Rough figures, taken from calculations and perturbed at random

With approximate HSE06, we obtain for substitutional Y on the Hf site paired with an extra Li atom between lattice sites at nearest-neighbour distance in monoclinic HfO2 a position of the +1/0 level above the VBM of -0.32 eV.
With approximate HSE06, we obtain for a nearest-neighbor pair of a vacant O site and F at an O site in Hf0.5Zr0.5O2 in hafnia's polar orthorhombic form, with Hf and Zr in alternate (001) planes a location of ε(+2/+1) above the valence band edge of 3.31 eV.
Calculations on La occupying one Al site in the first coordination shell of La occupying one Al site in α-Al2O3 with approximate HSE06 yield a (0/-1) level measured from the valence band maximum of 8.23 eV.
Calculations on Ge on Ga's site next to a vacancy of O in β-Ga2O3 with approximate HSE06 (remark: Ge_Ga–v_O(+3) has rearranged away from the named sites) yield a +3/+1 charge-state transition energy above the VBM of 2.57 eV.
Calculations on a single B atom replacing C directly beside substitutional B on the C site in zinc-blende SiC with approximate HSE06 yield a transition level above valence band (-1/-2) of 2.04 eV.
With approximate HSE06, we obtain for the 1NN complex of one Mg atom in place of a host Ga atom with Ca at a site normally held by Ga in wurtzite GaN in P63mc a transition level above valence band (-1/-2) of 1.49 eV.
With approximate HSE06, we obtain for a nearest-neighbor pair of Ge at a Si site and a F_O substitution in alpha-quartz SiO2 in P3221 a transition level for 0/-1 relative to the VBM of 4.55 eV.